At the ML-r²SCAN+rVV10 level, Pd4Al3Mg3K in No. 1 shows a bulk modulus of 48.1 GPa.
According to ML-r²SCAN, Ba2Ni4Te8Au3 in No. 139 has a bulk modulus of 49.3 GPa.
According to ML-r²SCAN, Rh3V18Al3Ti5Se15 in No. 148 has a bulk modulus of 105 GPa.
At the ML-r²SCAN+rVV10 level, ordered Mg0.25Zn0.75S in No. 121 shows a bulk modulus of 75 GPa.
At the ML-r²SCAN+rVV10 level, ordered Mg0.5Cd0.5MnSe2 in No. 121 shows a bulk modulus of 54 GPa.
According to ML-r²SCAN+U, In4Fe3MnO12 in No. 11 has a bulk modulus of 187 GPa.
According to ML-r²SCAN, CdZnSn2N4 in Pmn21 has a bulk modulus of 143 GPa.
At the ML-r²SCAN level, ZnCoGe in No. 129 shows a bulk modulus of 128 GPa.
According to ML-r²SCAN+U, wattersite (CrHg5O6) has a bulk modulus of 39.2 GPa.
According to ML-r²SCAN, Al5Mg2 in No. 15 has a bulk modulus of 68 GPa.
According to ML-r²SCAN, Re2GaC in Immm has a bulk modulus of 273 GPa.
According to ML-r²SCAN, BiPd3O6 in Cmmm has a bulk modulus of 184 GPa.
According to ML-r²SCAN, VLaN2 in No. 122 has a bulk modulus of 144 GPa.
According to ML-r²SCAN+rVV10, C14H14Cl2Zr in No. 9 has a bulk modulus of 10.8 GPa.
At the ML-r²SCAN level, AlTiY2N in No. 225 shows a bulk modulus of 105 GPa.
According to ML-r²SCAN, La2Au3Zn in Fmmm has a bulk modulus of 79 GPa.